Within ML-r2SCAN meta-GGA, an O4SiZr(101) slab (P-421m) is found to have an ionization potential of 7.3 eV.

Within ML-r2SCAN meta-GGA, the largely disordered Ru3Sr–a-HfO2 interface (remark: a learned potential made the glass) is found to have an ideal work of separation with unrelaxed surfaces of 3.3 J/m².